Estimated by a model fitted to DFT

- film of cubic Ir(111) on orthorhombic SrSnO$_3$(010): ML-r²SCAN+rVV10 (remark: this method failed a lab check: work of separation) ideal work of separation 2.1 J m⁻²
- Pb(111)/W-terminated W$_2$B(001) (CuAl2 type): ML-r²SCAN+rVV10 (remark: this method has passed no lab check, and failed one on pairs that react) ideal work of separation 2.6 J m⁻²
- film of A15 Nb$_3$Te(110) on cubic RuAl(110): ML-r²SCAN+rVV10 ideal work of separation 4.7 J m⁻²
- film of rhombohedral RbSmS$_2$(11-20) on orthorhombic As$_2$SO$_6$(001): ML-r²SCAN+rVV10 ideal work of separation 0.6 J m⁻²
- film of trigonal Ta$_2$C(0001) on B1 KF(100): ML-r²SCAN+rVV10 (remark: this method failed a lab check: work of separation) ideal work of separation 0.4 J m⁻²
- film of tetragonal CoSn$_2$(110) on cubic Yb(110): ML-r²SCAN+rVV10 ideal work of separation 2.5 J m⁻²
- film of hexagonal Cd(0001) on orthorhombic CaH$_2$(001): ML-r²SCAN+rVV10 (remark: this method failed a lab check: work of separation) ideal work of separation 0.6 J m⁻²
- film of trigonal Sc$_2$C(10-10) on high-temperature BaGeO$_3$(001): ML-r²SCAN+rVV10 (remark: this method failed a lab check: work of separation) ideal work of separation 1.6 J m⁻²
- film of A15 W(110) on rhombohedral RbHoS$_2$(0001): ML-r²SCAN+rVV10 (remark: this method failed a lab check: work of separation) ideal work of separation 0.4 J m⁻²
- film of cubic NaCl(100) on tetragonal Ba$_3$In$_2$O$_6$(001): ML-r²SCAN+rVV10 ideal work of separation 0.4 J m⁻²
- film of tetragonal NbPd$_3$(101) on rhombohedral FeBO$_3$(10-11): ML-r²SCAN+rVV10 (remark: this method failed a lab check: work of separation) ideal work of separation 2.5 J m⁻²
- film of cubic GaSb(111)B on rhombohedral SnSb$_2$Te$_4$(0001): ML-r²SCAN+rVV10 ideal work of separation 0.4 J m⁻²